Neural-network predictions for known or invented materials (not simulated directly).

[ML-r2SCAN+rVV10] P4S12V3 (space group C2): formation energy = -0.63 eV per atom